Estimated by a model fitted to DFT

We ran ML-estimated r2SCAN+rVV10 on I222 Ag2BaSnSe4(001) on R-3m RbTmO2(10-14) and found that its work per unit area to separate the interface into two free surfaces is 0.5 J/m2.
When Pnma MoGe2(101) on I41md NbP(001) is calculated with ML-estimated r2SCAN+rVV10, the work per unit area to separate the interface into two free surfaces is 3.8 J/m2.
We ran ML-estimated r2SCAN+rVV10 on VP(10-10) grown on NiMnSb(100) and found that its work per unit area to separate the interface into two free surfaces is 2.7 J/m2.
We ran ML-estimated r2SCAN+rVV10 on RbAlF4(001) grown on Cs2Se3(010) and found that its work per unit area to separate the interface into two free surfaces is 0.2 J/m2.